At the ML-r2SCAN+rVV10 level, the (0001) surface of hexagonal Tl2Y6Cs2Te2S9 (P-6m2, #187) (from the bulk band edges) shows an ionisation energy of 2.1 eV.
At the ML-r2SCAN with HSE06 band edges level, CaAu5 on an α-Ga2O3(0001) substrate (remark: this method failed a lab check) shows a ΦBn of 0.8 eV.
According to ML-r2SCAN+rVV10 with HSE06 band edges, tetragonal HfO2(100) with a Rh2P(111) overlayer (remark: this method failed a lab check) has a ΦBn of 3.0 eV.
At the ML-r2SCAN meta-GGA level, the (010) surface of monoclinic Sc6CN2 (C2/m, #12) shows a γ_surf of 1.5 J/m2.
According to ML-r2SCAN+rVV10, the (010) surface of monoclinic lithium thallium tin selenide (LiTlSnSe2) (C2/m, #12) has a γ_surf of 0.3 J/m2.
According to ML-r2SCAN+rVV10, amorphous titanium lanthanum hafnium oxide (Ti0.62La0.26Hf0.12O1.87) (remark: a learned potential made the glass) has a volumetric mass density of 5.4 g/cm^3.
According to an ML model of a dielectric-dependent hybrid+SOC, the PbSn0.75Hf0.25O3–LaScO3 heterointerface, (001) orientation, at the in-plane lattice constant of GdScO3 (remark: this method failed a lab check) has a valence band step from the second layer to the first layer of 0.5 eV.
At the ML-r2SCAN with HSE06 band edges level, Ni_Pt in rhombohedral cesium platinum selenide (CsPt2Se3) (R-3m, #166) (under the most favorable growth conditions for the defect) (remark: further charges may be stable) shows a formation energy with the Fermi level at midgap of 0.5 eV.
At the ML-r2SCAN meta-GGA level, orthorhombic intermetallic Ni2RuRh3 (Fddd, #70) shows a bulk modulus of 260 GPa.
At the ML model of a dielectric-dependent hybrid+SOC level, the β-Ga0.5Al1.5O3–β-Al0.25In0.25Ga1.5O3 heterointerface, (010) orientation, at the in-plane lattice constant of β-AlGaO3 (remark: this method failed a lab check) shows a conduction band step from the first layer to the second layer of -1.6 eV.
At the ML-r2SCAN, quasi-harmonic to first order level, Ag6O2Si (Imm2) shows a r²SCAN orientation-averaged coefficient of linear thermal expansion at 300 K of 17 10⁻⁶/K.
At the ML-r2SCAN meta-GGA level, LaZn on a c-BN(001) substrate shows an interfacial energy γ of 2.5 J/m2.
At the ML-r2SCAN meta-GGA level, an isolated Ba solute atom in cubic iron (Fm-3m, #225) shows a ΔH_sol (elemental solute reference) of 6.0 eV.
At the ML-r2SCAN+rVV10 level, Cr(110) on MoN(10−11) (δ-MoN structure) (remark: this method failed a lab check) shows a W_sep of 4.1 J/m2.
According to ML-r2SCAN meta-GGA, the (21-1) surface of monoclinic lutetium molybdenum oxide (Lu2MoO6) (P2/c, #13) has a γ_surf of 1.0 J/m2.
According to ML-r2SCAN+rVV10, the (20-1) surface of monoclinic ordered K3GeTe1.5Se0.5 (C2/m, #12) has a γ_surf of 0.3 J/m2.